Machine-learning estimates, not calculations

We ran ML-predicted HSE06 hybrid DFT on the sodium-carbon pair (NaHf–CO) in monoclinic HfO2 (P2_1/c) and found that its binding energy (C_O⁰ + Na_Hf⁻³ ⇌ (C_O–Na_Hf)⁻³, positive = bound) is 0.59 eV.

When diffusion of the Se_O-v_O complex in anatase O2Ti (2+ charge state) is calculated with estimated r2SCAN meta-GGA, the migration barrier is 2.17 eV.

We ran surrogate HSE06 hybrid DFT on Be on Ga's site next to interstitial N in wurtzite GaN (P63mc) and found that its binding energy (Be_Ga⁻¹ + N_i⁰ ⇌ (Be_Ga–N_i)⁻¹, positive = bound) is 0.94 eV.

When the fluorine-nitrogen pair (F_i–N_C) in 3C-CSi is calculated with estimated HSE06 hybrid DFT, the binding energy (Fermi level at the valence band maximum, positive = bound) is -0.24 eV.

When the fluorine-beryllium pair (FO–BeAl) in α-Al2O3 (R-3c) is calculated with ML-predicted HSE06 hybrid DFT (remark: shallow levels aren't counted), the (+1/0) level relative to the valence band maximum is 0.64 eV.

We ran ML-predicted HSE06 hybrid DFT on the tungsten-tin pair (WSi–SnSi) in Si (remark: shallow levels aren't counted) and found that its (+1/0) level's depth below the conduction band minimum is 0.15 eV.

When diffusion of interstitial silver in bixbyite In2O3 (2+ charge state) is calculated with surrogate r2SCAN meta-GGA, the migration barrier is 0.85 eV.

When the vacancy-arsenic pair (VO–AsO) in α-quartz O2Si is calculated with ML-HSE06 hybrid DFT, the binding energy (Fermi level in the middle of the gap, positive = bound) is 1.46 eV.

We ran ML-estimated HSE06 hybrid DFT on the vacancy-lanthanum pair (VAl–LaAl) in aluminum nitride (AlN) (remark: shallow levels aren't counted) and found that its (−2/−3) level relative to the valence band maximum is 2.95 eV.